Machine-learning estimates, not calculations

* PdHg (101) covered by Ti$_{4}$O$_{5}$ (001): ML-r²SCAN+rVV10 work of separation W$_{sep}$ 1.83 J/m^2
* FeNi$_{3}$ (100) covered by hexagonal Co (0001): ML-r²SCAN+rVV10 work of separation W$_{sep}$ 4.92 J/m^2
* Au (001) on M′-fergusonite-type YTaO$_{4}$ (010): ML-r²SCAN+rVV10 (remark: this method failed a lab check: a work of adhesion's change between two substrates) work of separation W$_{sep}$ 0.61 J/m^2
* P-3m1 SrZn2P2(10-11) on Cmcm AgCuS(001): ML-r²SCAN+rVV10 work of separation W$_{sep}$ 0.88 J/m^2
* LiC (101) covered by WB (001): ML-r²SCAN+rVV10 (remark: this method failed a lab check: work of separation) work of separation W$_{sep}$ 1.08 J/m^2
* YSe (100) covered by Zr$_{5}$Ge$_{3}$ (0001): ML-r²SCAN+rVV10 work of separation W$_{sep}$ 1.71 J/m^2
* PdSi (101) covered by Pt$_{2}$Si (100): ML-r²SCAN+rVV10 work of separation W$_{sep}$ 2.59 J/m^2
* V$_{2}$GaC (0001) covered by LaB$_{6}$ (111): ML-r²SCAN+rVV10 work of separation W$_{sep}$ 4.02 J/m^2
* CsAgO (110) covered by tetragonal HfO$_{2}$ (101): ML-r²SCAN+rVV10 work of separation W$_{sep}$ 0.53 J/m^2
* BaAl$_{2}$O$_{4}$ (0001) covered by CdTe (111)A: ML-r²SCAN+rVV10 work of separation W$_{sep}$ 0.76 J/m^2
* hexagonal CdS (0001)A covered by ZrTe$_{2}$ (0001): ML-r²SCAN+rVV10 (remark: this method failed a lab check: work of separation) work of separation W$_{sep}$ 0.42 J/m^2
* SrSb$_{2}$O$_{6}$ (10$\bar{1}$1) covered by LuPd (110): ML-r²SCAN+rVV10 (remark: this method failed a lab check: work of separation) work of separation W$_{sep}$ 3.29 J/m^2
* La$_{2}$O$_{2}$Te (101) covered by 1T'-MoTe$_{2}$ (001): ML-r²SCAN+rVV10 (remark: this method failed a lab check: work of separation) work of separation W$_{sep}$ 0.46 J/m^2
* Ir$_{2}$Si (100) covered by Co$_{2}$MnSi (110): ML-r²SCAN+rVV10 work of separation W$_{sep}$ 4.06 J/m^2
* R-3m RbDyO2(10-14) on Fm-3m RbI(100): ML-r²SCAN+rVV10 work of separation W$_{sep}$ 0.29 J/m^2
* Pb (111) on MnP-type NiSi (011): ML-r²SCAN+rVV10 (remark: this method has passed no lab check, and failed one on pairs that react) work of separation W$_{sep}$ 1.47 J/m^2
* Fddd TiGe2(010) on F-43m AlP(111)A: ML-r²SCAN+rVV10 (remark: this method failed a lab check: work of separation) work of separation W$_{sep}$ 1.47 J/m^2
* Cmcm YGe(001) on P63mc ZnO(10-10): ML-r²SCAN+rVV10 (remark: this method failed a lab check: work of separation) work of separation W$_{sep}$ 2.34 J/m^2
* BaZnO$_{2}$ (10$\bar{1}$0) covered by Bi$_{2}$O$_{3}$ (010): ML-r²SCAN+rVV10 work of separation W$_{sep}$ 0.82 J/m^2
* MgF$_{2}$ (100) covered by Na$_{2}$S (111): ML-r²SCAN+rVV10 work of separation W$_{sep}$ 0.33 J/m^2
* ZrRu (100) covered by ThRh$_{3}$ (110): ML-r²SCAN+rVV10 work of separation W$_{sep}$ 5.22 J/m^2
* Zr (0001) covered by CoGe$_{2}$ (201): ML-r²SCAN+rVV10 work of separation W$_{sep}$ 4.14 J/m^2
* Al (001) on molybdenum disilicide-type WSi$_{2}$ (101): ML-r²SCAN+rVV10 (remark: this method has passed no lab check, and failed one on pairs that react) work of separation W$_{sep}$ 2.66 J/m^2
* Re(0001) on B-ended HfB2(0001) (aluminium diboride structure): ML-r²SCAN+rVV10 (remark: this method has passed no lab check, and failed one on pairs that react) work of separation W$_{sep}$ 5.62 J/m^2